Surrogate-model predictions

With ML-estimated r²SCAN+rVV10, we obtain for I4/mmm Mn2Au(103) on Pm-3m BaMoO3(110) a work of interfacial separation of 1.71 J m⁻².